Surrogate-model predictions

Q: What does surrogate HSE06 give for the W_Hf-Cr_i pair in monoclinic HfO2?
A: The binding energy (attraction positive) for W_Hf(0) + Cr_i(+1) → W_Hf–Cr_i(+1) is 0.59 eV.

Q: What does ML-predicted HSE06 give for In on C's site next to a vacancy of C in 4H-SiC in P63mc?
A: The binding energy of the complex formed via In_C(+1) + v_C(+2) → In_C–v_C(+3) is 1.51 eV.